Ca12Sc4InGa3N12 (Cmcm, #63); ML-r²SCAN; compression modulus: 85 GPa
Ca2HfSnO6 (R3, #146); ML-r²SCAN; compression modulus: 153 GPa
K3La2YS6 (C2/m, #12); ML-r2SCAN+rVV10; compression modulus: 43.8 GPa
HfTh2Sc4SiN4 (F-43m, #216); ML-r²SCAN; compression modulus: 136 GPa
Lu4Te5 (P6_3/mmc, #194); ML-r2SCAN+rVV10; compression modulus: 50.5 GPa
Na2MgSiSe4 (I-4, #82); ML-r2SCAN+rVV10; compression modulus: 31.0 GPa
PdTa3S6 (P6_3/mcm, #193); ML-r²SCAN; compression modulus: 89 GPa
PrEu2O3 (P2_1/c, #14); ML-r²SCAN; compression modulus: 102 GPa
YHf3Ir2 (Fmm2, #42); ML-r²SCAN; compression modulus: 134 GPa
Zr2TiAl (P4/mmm, #123); ML-GGA-PBEsol; compression modulus: 107 GPa
MgRu8Ga23 (C2/m, #12); ML-GGA-PBEsol; compression modulus: 123 GPa
NiBe5 (C2/m, #12); ML-r²SCAN; compression modulus: 151 GPa
Zr2CrCu (P4/mmm); ML-r²SCAN; compression modulus: 104 GPa
Mg10Ta5Al3Ga2N20 (P21); ML-r²SCAN; compression modulus: 152 GPa
La4Y4ScSbSe10 (Pm, #6); ML-r2SCAN+rVV10; compression modulus: 71 GPa
Ca3ZnGeO8 (Pmm2); ML-r2SCAN+rVV10; compression modulus: 95 GPa
Tb3Zn2In2 (Immm); ML-r²SCAN; compression modulus: 66 GPa
ZnCoIn (P-62m); ML-r²SCAN; compression modulus: 94 GPa
TbZr2VO8 (I-4); ML-r²SCAN; compression modulus: 182 GPa
Sr(OCN)2 (C2/m); ML-r2SCAN+rVV10; compression modulus: 62 GPa
Ca3MnInSnO6 (C2, #5); ML-r2SCAN+U; compression modulus: 115 GPa
K2Ti4O9 (C2/c, #15); ML-r2SCAN+U; compression modulus: 80 GPa
AuInI4 (C2/c); ML-r2SCAN+rVV10; compression modulus: 10.1 GPa
TbReCo (Imma, #74); ML-r²SCAN; compression modulus: 152 GPa